Machine-learning estimates (not first-principles results)

crystal	space group	method	birefringence Δn
Ag4Ni(P2O7)F2	P-1	ML-HSE	0.035
VYSeS<sub>6</sub>	P-31c	ML-HSE	0.708
RaP<sub>2</sub>N<sub>4</sub>	Cc	ML-HSE	0.066
NaTmSe<sub>2</sub>O<sub>8</sub>	P-1	ML-HSE	0.050
Ga<sub>2</sub>Ge<sub>2</sub>Sb<sub>4</sub>Se<sub>4</sub>O<sub>9</sub>	Pbam	ML-r²SCAN and r²SCAN+rVV10	0.177
SnNdRbO<sub>3</sub>	C2/m	ML-HSE	0.209
Pd<sub>3</sub>Mg<sub>2</sub>O<sub>8</sub>	C2/m	ML-HSE	0.639
Ge4SiS6	Cc	ML-r²SCAN and r²SCAN+rVV10	0.264
Bi<sub>2</sub>Ca<sub>4</sub>O<sub>9</sub>	P2<sub>1</sub>/c	ML-HSE	0.036
Sr2InO3F	P4/nmm	ML-r²SCAN0, of the electrons alone, at long wavelengths	0.034
Ba<sub>2</sub>OTe	P4/nmm	ML-r²SCAN and r²SCAN+rVV10	0.077
Al<sub>5</sub>LiS<sub>8</sub>	F-43m	ML-r²SCAN	0.000
Zr<sub>4</sub>Hf<sub>2</sub>Ba<sub>9</sub>Se<sub>7</sub>S<sub>14</sub>	P-1	ML-HSE	0.077
RuCdSrO<sub>5</sub>	C2/c	ML-r²SCAN+U and HSE06	0.255
Sb<sub>4</sub>Si<sub>3</sub>O<sub>12</sub>	I-43d	ML-r²SCAN	0.005
ThAlSe<sub>3</sub>	Pnma	ML-HSE	0.154
NaZr2(AsO4)3	R-3c	ML-HSE	0.029
ordered GeSe<sub>1.5</sub>S<sub>0.5</sub>	Cm	ML-HSE	0.505
AgVF<sub>6</sub>	P-1	ML-r²SCAN+U and HSE06	0.109
K<sub>6</sub>SeS<sub>2</sub>	Immm	ML-HSE	0.003
MgCN	Pmmn	ML-r²SCAN	0.710
Ca3SO6	R-3	ML-r²SCAN, of the electrons alone, at long wavelengths	0.013
Zn<sub>2</sub>Mg<sub>2</sub>GeSe<sub>3</sub>S	C2	ML-HSE	0.108
CsMgF3	Pm-3m	ML-HSE	0.000
Mn<sub>3</sub>Rb<sub>6</sub>C<sub>4</sub>N<sub>2</sub>O<sub>12</sub>F<sub>6</sub>	P-1	ML-HSE	0.125
KSrF<sub>5</sub>	C2/c	ML-HSE	0.504
BaMn<sub>2</sub>P<sub>2</sub>O<sub>8</sub>	P-31m	ML-HSE	0.010
Rb2MnSe2	Immm	ML-HSE	0.169
ScP<sub>3</sub>O<sub>9</sub>	Cc	ML-r²SCAN	0.019
Al<sub>5</sub>Gd<sub>3</sub>O<sub>12</sub>	P2<sub>1</sub>/c	ML-HSE06+D3, of the electrons alone, at long wavelengths	0.024
Nb<sub>2</sub>CaN<sub>4</sub>	Cc	ML-HSE	0.335
Sn<sub>3</sub>Cd<sub>3</sub>Ge<sub>4</sub>S<sub>16</sub>	C2/c	ML-HSE	0.078